Estimates for ideal, clean interfaces

Compound	Theory	Remark	Work of separation [J/m²]
P4/nmm Bi2OS2(001)/Fm-3m CaO(100) stack	ML-r2SCAN+rVV10	-	0.42
Fm-3m Ir(110) on P-6m2 LiPd(10-11)	ML-r2SCAN+rVV10	-	3.62
Pm-3m NbIr3(100) on P-6m2 NbN(10-10)	ML-r2SCAN+rVV10	-	3.66
Fd-3m YIr2(111)/Fm-3m Cs2GeF6(111) stack	ML-r2SCAN+rVV10	this method failed a lab check: work of separation	0.75
P4/mmm TiAl(001)/P4_32_12 Cu2S(101) stack	ML-r2SCAN+rVV10	this method failed a lab check: work of separation	4.02
Pnma AlO2H(100) on Cmc21 BaZnF4(010)	ML-r2SCAN+rVV10	-	0.93
I41/amd Sn(110) on Immm Rb2PtS2(001)	ML-r2SCAN+rVV10	this method failed a lab check: work of separation	0.39
P21/m In6S7(100) on R-3m SnSb2Te4(0001)	ML-r2SCAN+rVV10	-	0.34
Pm-3m TaIr3(100) on P4/n SrBr2(001)	ML-r2SCAN+rVV10	this method failed a lab check: work of separation	0.92
P6_3/mcm Ti5Si3(10-10)/Pbca HfO2(010) stack	ML-r2SCAN+rVV10	this method failed a lab check: work of separation	2.69
I4/mmm Pt2Si(101) on Fm-3m Pd(111)	ML-r2SCAN+rVV10	-	3.16
I4/mcm Ni2B(110)/P-3m1 La2O2S(0001) stack	ML-r2SCAN+rVV10	this method failed a lab check: work of separation	1.99
Fm-3m LaH2(111) on P63/mmc Ti(10-11)	ML-r2SCAN+rVV10	-	2.16
Fm-3m TbTe(100)/P6/mmm ZrB2(10-11) stack	ML-r2SCAN+rVV10	-	1.41
P4/nmm LiOH(001) on Fm-3m BaSe(100)	ML-r2SCAN+rVV10	-	0.44
P4_2/mnm IrO2(100)/P6_3/mmc Ti2InN(10-10) stack	ML-r2SCAN+rVV10	-	3.94
I4/mcm Ta2Si(112)/P6_3/mmc MgMoN2(0001) stack	ML-r2SCAN+rVV10	this method failed a lab check: work of separation	3.16
Pnma NiSi(001) on Pm-3n V3Si(100)	ML-r2SCAN+rVV10	-	3.88
P6_3/mmc Ti(10-10)/R-3m Bi(01-15) stack	ML-r2SCAN+rVV10	-	2.39
F-43m AlP(100)/F-43m BP(110) stack	ML-r2SCAN+rVV10	-	1.98
Cmcm HfSi2(010)/Pa-3 PdAs2(100) stack	ML-r2SCAN+rVV10	-	2.59
Fd-3m SrPd2(111)/P6_222 NbGe2(0001) stack	ML-r2SCAN+rVV10	-	2.22
P-62m Pt2Ge(10-11)/I4/mmm Mn2Au(103) stack	ML-r2SCAN+rVV10	-	3.02
P-3m1 MgI2(0001) on I41/a BaWO4(101)	ML-r2SCAN+rVV10	-	0.23
Pm-3m ZrRh3(100)/P4_2/n Zr3Ge(100) stack	ML-r2SCAN+rVV10	-	4.86
Pm-3m PrCd(100) on Cmc21 Cs2S3(010)	ML-r2SCAN+rVV10	this method failed a lab check: work of separation	1.62
F-43m BP(111)B/P-3m1 CaMg2N2(0001) stack	ML-r2SCAN+rVV10	-	2.68
P63/mmc Er(0001) on I4/mmm Gd2BiO2(103)	ML-r2SCAN+rVV10	-	2.15
Pmmn CuTe(001)/P-31m Li2ZrF6(10-11) stack	ML-r2SCAN+rVV10	this method failed a lab check: work of separation	0.16
P6_3/mmc Na3P(10-10)/R-3m CdCl2(0001) stack	ML-r2SCAN+rVV10	-	0.25
Al3Sc(111) on a SrHfO3(001) substrate	ML-r2SCAN+rVV10	this method failed a lab check: a work of adhesion's change between two substrates	1.3
Pm-3m MgAg(110)/Fm-3m PbSe(100) stack	ML-r2SCAN+rVV10	this method failed a lab check: work of separation	0.96